Estimates for ideal, clean interfaces

cubic ZrMo2(111)/hcp Lu(0001) / surrogate r2SCAN+rVV10 / work of separation 4 J/m^2
I4/mmm SrGa4(103) on Fm-3m Al(110) / surrogate r2SCAN+rVV10 / work of separation 1.34 J/m^2
P42/mnm RuIn3(101) on Cmc21 BaZnF4(010) / surrogate r2SCAN+rVV10 / work of separation 0.45 J/m^2
cubic Yb(111)/hexagonal Zr5Al3C(10-10) / surrogate r2SCAN+rVV10 / work of separation 2.11 J/m^2